Output of a DFT surrogate for real and hypothetical materials (not simulated directly)

Crystal & Space group & System & Functional & Remark & Result \\
\hline
Ni2FeF6 & P42/mnm & - & ML-r²SCAN+U and HSE06 & - & electronic permittivity 2.41 \\
RuAl (110) deposited on Sr-terminated SrSnO3 (010) (orthorhombic perovskite structure) & - & - & ML-r²SCAN+rVV10 & this method failed a lab check & work of separation 0.94 J/m² \\
AgNi2Se3 & P-3m1, #164 & neutral Ni vacancy, at the Ni-rich extreme & ML-r²SCAN+rVV10 & - & formation energy 1.45 eV \\
PbZrO3/KNbO3 heterostructure, strained to NaSbO3 (001) & - & - & an ML model of a dielectric-dependent hybrid + SOC & this method failed a lab check & hole barrier from the first layer into the second 1.13 eV \\
crystalline Hf3ZrC4 on top of a-SiO2 & - & - & ML-r2SCAN & a learned potential made the glass; this method failed a lab check & effective work function 4.38 eV \\
orthorhombic lead hafnate & Pbam, #55 & Nb on the Hf site & ML-r²SCAN with HSE06 band edges & further charges may be stable & transition level above valence band (0/-1) 3.37 eV \\
Pr5Pd2O8(SeO3)3F & P-1, #2 & P on the Pd site & ML-r²SCAN with HSE06 band edges & further charges may be stable; 4f levels left out & transition level above valence band (+1/0) 2.32 eV \\
PbZrO3 (011) on top of TbTe (100) & - & - & ML-r²SCAN+rVV10 & this method failed a lab check & work of separation 1.38 J/m² \\
Ti5Al2C3 (0001) on top of orthorhombic SrZrO3 (001) & - & - & ML-r²SCAN+rVV10 with HSE06 band edges & this method failed a lab check & electron barrier 0.49 eV \\
interface between BeAu and α-Ga2O3 (0001) & - & - & ML-r2SCAN & - & interface energy -2.81 J/m² \\
KNi(SCN)3 & P21/c, #14 & - & ML-HSE06 & - & estimated band gap 3.37 eV \\
CuO5N2H5I & I4/m & - & ML-r²SCAN+rVV10 & - & formation energy -0.57 eV/atom \\
Sn3Y2Te3Se2 & R3m, #160 & - & ML-r2SCAN & - & bulk modulus 32.6 GPa \\
TiRh4Mg2Al & P4/mmm & - & ML-r2SCAN & - & phonon-limited resistivity at 300 K 5.4 μΩ cm \\
LaVO3 & P21/c & O migration by the vacancy mechanism, charge: -2, path: the easiest & ML-r²SCAN+U on a learned potential's paths & - & migration barrier 0.54 eV \\
monolayer PbI2 on HfSiS & - & - & ML-r²SCAN+rVV10 with HSE06 band edges & this method failed a lab check & electron barrier 0.48 eV \\
Ti4P3 on diamond(001) & - & - & ML-r²SCAN with HSE06 band edges & this method failed a lab check & electron barrier 3.95 eV \\
Zr4SbC2Te & R-3m, #166 & - & ML-r2SCAN & - & plasma frequency 3.71 eV \\
AlNi3 (10-11) & R-3m, #166 & - & ML-r2SCAN & - & surface energy 2.36 J/m2 \\
NdMg2 (100) on top of LuN (100) & - & - & ML-r²SCAN+rVV10 & this method failed a lab check & work of separation 1.38 J/m² \\
Ge2As2S7 & Pba2, #32 & - & ML-r²SCAN, without spin-orbit coupling, averaged at 300 K, over all directions & - & mean hole mass 3.09 mₑ \\
Cmcm YGe(111) on R-3m BaTiF6(11-20) & - & - & ML-r²SCAN+rVV10 with HSE06 band edges & this method failed a lab check & electron barrier 0.47 eV \\
In2SbP & P-4m2 & In vacancy, in the growth that favours it most & ML-r²SCAN+rVV10 with HSE06 band edges & further charges may be stable & formation energy with Fermi level in mid gap 2.18 eV \\
MgMnSe2 & Pna21 & - & ML-r²SCAN+rVV10 & - & shear modulus 15.6 GPa \\
CuAu (101) deposited on MoN (10−11) (δ-MoN structure) & - & - & ML-r²SCAN+rVV10 & this method failed a lab check & work of separation 2.58 J/m² \\
two-layer CrSiTe3 & - & - & ML-r²SCAN+rVV10 & this method failed a lab check & work of separation 0.274 J/m² \\
NaLiB2N2H10 & P-4, #81 & - & ML-r²SCAN and r²SCAN+rVV10 & - & static dielectric constant 4.88 \\
a-Ge21Si4Te75 & - & - & ML-r²SCAN+D3 & a learned potential made the glass & formation energy 0.07 eV/atom \\
a-Ta28In25Si24Te23 & - & - & ML-r²SCAN with HSE06's shift & a learned potential made the glass; this method failed a lab check & estimated Tauc gap 1.43 eV \\
amorphous Si22Ga18Ge12S41Se7 & - & - & ML-r²SCAN+D3 & a learned potential made the glass & formation energy -0.37 eV/atom \\
Sr3MgRh3 (001) & Cmcm, #63 & - & ML-r2SCAN & - & surface energy 0.86 J/m2 \\
V2CoIrRh & P21, #4 & - & ML-r2SCAN & - & plasma frequency 2.51 eV \\